A fitted model's guesses for materials that may not exist

Formula; Functional; Remark; Result
GaAs1−xSbx (x = 0.0625)/In0.8125Al0.1875As0.8125Sb0.1875 heterojunction, strained to In0.555Ga0.445As (001); ML-HSE06 + SOC; this method failed a lab check; hole barrier from GaAs0.9375Sb0.0625 into In0.8125Al0.1875As0.8125Sb0.1875 -0.03 eV
In0.5Al0.125Ga0.375As/In0.3125Ga0.6875As0.8125P0.1875 heterojunction, strained to AlAs (110); ML-HSE06 + SOC; this method failed a lab check; hole barrier from In0.5Al0.125Ga0.375As into In0.3125Ga0.6875As0.8125P0.1875 0.09 eV
GaAs1−xPx (x = 0.6875)/InxAl1−xP (x = 0.1875) heterojunction, strained to InP (110); ML-HSE06 + SOC; this method failed a lab check; hole barrier from GaAs0.3125P0.6875 into In0.1875Al0.8125P 0.58 eV
GaAs1−xPx (x = 0.75)/ZnSe heterojunction, strained to GaAs (001); ML-HSE06 + SOC; this method failed a lab check; hole barrier from GaAs0.25P0.75 into ZnSe 0.67 eV
InxGa1−xAs (x = 0.8125)/AlxGa1−xAs (x = 0.875) heterojunction, strained to GaAs (001); ML-HSE06 + SOC; this method failed a lab check; hole barrier from In0.8125Ga0.1875As into Al0.875Ga0.125As 0.76 eV
InAs1−xSbx (x = 0.0625)/GaAs1−xSbx (x = 0.75) heterojunction, strained to InP (001); ML-HSE06 + SOC; this method failed a lab check; hole barrier from InAs0.9375Sb0.0625 into GaAs0.25Sb0.75 -0.38 eV
GaAs/Al0.25Ga0.75As0.8125Sb0.1875 heterojunction, strained to InP (001); ML-HSE06 + SOC; this method failed a lab check; hole barrier from GaAs into Al0.25Ga0.75As0.8125Sb0.1875 0.03 eV
In0.25Al0.125Ga0.625As/Ge heterojunction, strained to GaP (001); ML-HSE06 + SOC; this method failed a lab check; hole barrier from In0.25Al0.125Ga0.625As into Ge -0.58 eV
Ge/InxAl1−xP (x = 0.75) heterojunction, strained to GaAs (001); ML-HSE06 + SOC; this method failed a lab check; hole barrier from Ge into In0.75Al0.25P 1.03 eV
AlxGa1−xAs (x = 0.375)/Al0.8125Ga0.1875As0.125P0.875 heterojunction, strained to InAs (001); ML-HSE06 + SOC; this method failed a lab check; hole barrier from Al0.375Ga0.625As into Al0.8125Ga0.1875As0.125P0.875 0.38 eV
GaSb/InxAl1−xAs (x = 0.4375) heterojunction, strained to AlAs0.8125Sb0.1875 (110); ML-HSE06 + SOC; this method failed a lab check; hole barrier from GaSb into In0.4375Al0.5625As 1.29 eV
Al0.125Ga0.875As0.375Sb0.625/AlAs1−xPx (x = 0.6875) heterojunction, strained to In0.5625Al0.4375P (110); ML-HSE06 + SOC; this method failed a lab check; hole barrier from Al0.125Ga0.875As0.375Sb0.625 into AlAs0.3125P0.6875 1.49 eV
GaN/MgxZn1−xO (x = 0.375) heterojunction, strained to Cd0.1875Zn0.8125O (10−10); ML-HSE06 + SOC; this method failed a lab check; hole barrier from GaN into Mg0.375Zn0.625O 0.36 eV
GaAs1−xSbx (x = 0.8125)/Al0.5Ga0.5As0.6875P0.3125 heterojunction, strained to AlAs (001); ML-HSE06 + SOC; this method failed a lab check; hole barrier from GaAs0.1875Sb0.8125 into Al0.5Ga0.5As0.6875P0.3125 1.33 eV
Si1−xGex (x = 0.03125)/Si1−xGex (x = 0.65625) heterojunction, strained to Si0.5Ge0.5 (001); ML-HSE06 + SOC; this method failed a lab check; hole barrier from Si0.96875Ge0.03125 into Si0.34375Ge0.65625 -0.41 eV
GaAs1−xPx (x = 0.6875)/GaAs heterojunction, strained to InAs0.125P0.875 (001); ML-HSE06 + SOC; this method failed a lab check; hole barrier from GaAs0.3125P0.6875 into GaAs -0.12 eV
Si1−xGex (x = 0.875)/Ge heterojunction, strained to Si0.75Ge0.25 (001); ML-HSE06 + SOC; this method failed a lab check; hole barrier from Si0.125Ge0.875 into Ge -0.14 eV
Si1−xGex (x = 0.65625)/InxAl1−xP (x = 0.75) heterojunction, strained to Ge (110); ML-HSE06 + SOC; this method failed a lab check; hole barrier from Si0.34375Ge0.65625 into In0.75Al0.25P 0.78 eV
Al0.3125Ga0.6875As0.875Sb0.125/ZnxCd1−xS (x = 0.6875) heterojunction, strained to In0.125Al0.875As (001); ML-HSE06 + SOC; this method failed a lab check; hole barrier from Al0.3125Ga0.6875As0.875Sb0.125 into Zn0.6875Cd0.3125S 1.39 eV
InxAl1−xN (x = 0.25)/ZnO heterojunction, strained to ZnO (0001); ML-HSE06 + SOC; this method failed a lab check; hole barrier from In0.25Al0.75N into ZnO -0.26 eV
Zn0.5Cd0.5Se0.5Te0.5/InxAl1−xAs (x = 0.375) heterojunction, strained to In0.375Al0.625As (001); ML-HSE06 + SOC; this method failed a lab check; hole barrier from Zn0.5Cd0.5Se0.5Te0.5 into In0.375Al0.625As 0.09 eV
In0.125Al0.8125Ga0.0625As0.125P0.875/InxAl1−xP (x = 0.5625) heterojunction, strained to AlP0.625Sb0.375 (001); ML-HSE06 + SOC; this method failed a lab check; hole barrier from In0.125Al0.8125Ga0.0625As0.125P0.875 into In0.5625Al0.4375P 0.03 eV
Al0.375Ga0.625N/In0.1875Al0.8125N on Al0.1875Ga0.8125N(0001); ML-HSE06 + SOC; this method failed a lab check; hole barrier from Al0.375Ga0.625N into In0.1875Al0.8125N 0.03 eV
ZnxCd1−xSe (x = 0.6875)/In0.5Al0.5As0.875Sb0.125 heterojunction, strained to GaAs (110); ML-HSE06 + SOC; this method failed a lab check; hole barrier from Zn0.6875Cd0.3125Se into In0.5Al0.5As0.875Sb0.125 -1.01 eV
AlxGa1−xAs (x = 0.1875)/GaP1−xSbx (x = 0.5) heterojunction, strained to AlAs (001); ML-HSE06 + SOC; this method failed a lab check; hole barrier from Al0.1875Ga0.8125As into GaP0.5Sb0.5 -0.49 eV
ZnxCd1−xSe (x = 0.6875)/Zn0.8125Mg0.1875S0.25Se0.75 heterojunction, strained to ZnSe (001); ML-HSE06 + SOC; this method failed a lab check; hole barrier from Zn0.6875Cd0.3125Se into Zn0.8125Mg0.1875S0.25Se0.75 0.35 eV
In0.625Al0.0625Ga0.3125P/In0.3125Al0.6875As0.9375P0.0625 heterojunction, strained to InP (001); ML-HSE06 + SOC; this method failed a lab check; hole barrier from In0.625Al0.0625Ga0.3125P into In0.3125Al0.6875As0.9375P0.0625 -0.04 eV
Al0.625Ga0.375Sb/In0.5Ga0.5P0.5Sb0.5 on Al0.875Ga0.125Sb(001); ML-HSE06 + SOC; this method failed a lab check; hole barrier from Al0.625Ga0.375Sb into In0.5Ga0.5P0.5Sb0.5 -0.02 eV
GaAs1−xSbx (x = 0.8125)/InP heterojunction, strained to GaAs (001); ML-HSE06 + SOC; this method failed a lab check; hole barrier from GaAs0.1875Sb0.8125 into InP 1.24 eV
HgxCd1−xS (x = 0.4375)/InP heterojunction, strained to InP (001); ML-HSE06 + SOC; this method failed a lab check; hole barrier from Hg0.4375Cd0.5625S into InP -0.48 eV
In0.6875Al0.3125P/InAs0.6875P0.3125 on InP(001); ML-HSE06 + SOC; this method failed a lab check; hole barrier from In0.6875Al0.3125P into InAs0.6875P0.3125 -0.47 eV
MgS0.25Se0.625Te0.125/AlAs1−xSbx (x = 0.5) heterojunction, strained to InP (001); ML-HSE06 + SOC; this method failed a lab check; hole barrier from MgS0.25Se0.625Te0.125 into AlAs0.5Sb0.5 -1.62 eV